Surrogate-model predictions

Calculations on a complex of a Hf_O substitution and selenium in place of one oxygen atom in polar orthorhombic HfO2 with ML-HSE06 yield a binding energy for Hf_O(-1) + Se_O(0) → Hf_O–Se_O(-1) of 0.83 eV.
Calculations on the 0 state of interstitial C atoms in ZrO2 (space group P21/c) (monoclinic) with surrogate HSE06 yield a kinetic barrier to long-range diffusion of 2 eV.
Calculations on a Re atom occupying an Al site beside O replacing a N atom in wurtzite AlN (space group P63mc) with ML-predicted HSE06 (remark: shallow levels aren't counted) yield a transition level above valence band (+2/+1) of 2.38 eV.
With estimated HSE06, we obtain for Br in place of one O atom paired with an O_i interstitial in MgO (space group Fm-3m) a binding energy associated with Br_O(+1) + O_i(+2) → Br_O–O_i(+3) of -0.01 eV.
Calculations on the F_O-K_Al pair in corundum (Al2O3) with ML-HSE06 (remark: shallow levels aren't counted) yield a depth of the 0/-1 level below the CBM of 6.58 eV.
With surrogate HSE06, we obtain for the Ca_In-Se_O complex in bixbyite In2O3 (space group Ia-3) a binding energy evaluated at the host's own trapped hole's level of 2.4 eV.
With ML-HSE06, we obtain for the C_Ga-O_i pair in β-Ga2O3 a binding energy (positive if they attract) (Fermi level at the host's own trapped hole's level) of 0.99 eV.
Calculations on the -2 state of C-site Fe with an adjacent C vacancy in SiC (3C) with ML-predicted r2SCAN yield a diffusion barrier of 4.53 eV.